formula	space group	theory	remark	predicted band gap with spin-orbit coupling [eV]
Cu<sub>2</sub>SiTe<sub>2</sub>Se	Cmc2<sub>1</sub>, no. 36	ML-HSE06	-	1.0
AsPCS6	P1	ML-HSE06	-	2.5
Pt<sub>35</sub>SnSe<sub>36</sub>	Pmm2, no. 25	ML-HSEsol	-	0.5
SrPd<sub>5</sub>In	I-4m2, no. 119	ML-r2SCAN	-	0.0
Cu<sub>2</sub>InTe<sub>2</sub>O	Cc, no. 9	ML-HSE06	-	0.0
Fr2Cs3Be6TlF18	C2/c	ML-HSE06	-	6.7
Mn(SeH)Br	C2/m, no. 12	ML-r2SCAN+rVV10	-	1.9
HoNbO<sub>3</sub>	P2<sub>1</sub>, no. 4	ML-HSE06	4f levels left out	2.2